V2Ni3Si (P6/mmm); ML-r2SCAN; ε″ (interband, 2 eV): 27
Y15Hf4In5Ir6 (Immm); ML-r2SCAN; ε″ (interband, 2 eV): 18
Hf3PdAu2 (I-4); ML-r2SCAN; ε″ (interband, 2 eV): 15
LaY (P4/mmm); ML-r2SCAN; ε″ (interband, 2 eV): 19
Sc3Zn3Cu2NiPt3 (P3m1); ML-r2SCAN; ε″ (interband, 2 eV): 14
ScMgAu2Al2 (P-3m1); ML-r2SCAN; ε″ (interband, 2 eV): 13
ordered Ta0.8Nb1.2In0.5Ga0.5C (P-6m2); ML-r2SCAN; ε″ (interband, 2 eV): 21
Mg2In5Bi4 (P2/m); ML-r2SCAN+rVV10; ε″ (interband, 2 eV): 29
Sc2AlO4 (Fd-3m); ML-r2SCAN; ε″ (interband, 2 eV): 0.7
ThCo2Ge2 (I4/mmm); ML-r2SCAN; ε″ (interband, 2 eV): 14
SrSc5Al3 (P63/mcm); ML-r2SCAN; ε″ (interband, 2 eV): 15
Cu2MgTlSe4 (I-42m); ML-r2SCAN+rVV10; ε″ (interband, 2 eV): 2.8
Sc3Ti4Zr (Pmm2); ML-r2SCAN; ε″ (interband, 2 eV): 22
Ti2ZnO (Cmcm); ML-r2SCAN; ε″ (interband, 2 eV): 22
Mn3Be14Ga21Ag7Sn (R3); ML-r2SCAN; ε″ (interband, 2 eV): 31
Y2PtSn (Amm2); ML-r2SCAN; ε″ (interband, 2 eV): 17